Surrogate-model predictions for real and hypothetical materials (not first-principles results):

NbCrN on an InAlP$_{2}$ (001) substrate
functional: ML-r2SCAN
interfacial energy per unit area (γ$_{int}$): 0.26 J m⁻²

MgSeO$_{3}$ in Pnma, Ag$_{\mathrm{Mg}}$
functional: ML-r2SCAN with HSE06 band edges
remark: further charges may be stable
donor level (0/1+) above E$_{v}$: 0.58 eV

Sr2HfO4 in P42/ncm, at 300 K
functional: ML-r2SCAN
isotopically pure κ$_{ph}$: 2.20 W m-1 K-1

cubic Fe (100)/cubic Ca$_{3}$SnO (110) interface
functional: ML-r2SCAN+rVV10
remark: this method failed a lab check
work of separation: 1.15 J m⁻²

PdH$_{10}$C$_{10}$P$_{2}$O$_{2}$I in C2
functional: ML-r2SCAN and r2SCAN+rVV10
optical permittivity ε$_{opt}$: 3.78

Na6Mg6U2Zn3O17 in C2
functional: ML-r2SCAN+rVV10
modulus of elasticity in shear: 67 GPa

NiIr2Sn4 in R-3m, (01-18) surface
functional: ML-r2SCAN
specific surface energy: 1.19 J m⁻²

PrZn$_{3}$Pt$_{5}$Au in P6$_{3}$/mmc
functional: ML-HSE06
remark: 4f levels left out
estimated band gap: 0.00 eV

Sb$_{3}$NbTe$_{4}$ in P$\bar{4}$3m, Nb$_{\mathrm{i}}$
functional: ML-HSE06
remark: further charges may be stable
donor level (0/1+) above E$_{v}$: 0.55 eV

film of Zn (0001) on baddeleyite-type HfO$_{2}$ (111)
functional: ML-r2SCAN+rVV10 with HSE06 band edges
electron barrier height: 1.50 eV

Ag$_{3}$Cu$_{3}$P$_{2}$S$_{8}$ in P1, Co$_{\mathrm{Ag}}$
functional: an ML model of the study of a defect (r2SCAN, against HSE06's band edges)
remark: further charges may be stable
energy of formation of the defect with the Fermi energy at the gap centre, in the growth limit that favours it: 0.86 eV

Li$_{2}$Pt$_{3}$TiSe$_{6}$ in P$\bar{3}$m1
functional: ML-r2SCAN+rVV10
K$_{0}$: 53 GPa